Compound & Method & Remark & Result \\
\hline
Ga₀.₁₂₅In₀.₈₇₅As/Ga₀.₃₁₂₅In₀.₆₈₇₅Sb interface on AlSb(001) & ML-HSE06 + spin-orbit coupling & this method failed a lab check & hole barrier from the first layer into the second -0.66 eV \\
SiO₂-GeO₂-Al₂O₃ glass (35.8 mol% GeO₂ and 5.3 mol% Al₂O₃, balance SiO₂) & ML-r²SCAN & a learned potential made the glass & static dielectric constant 4.60 \\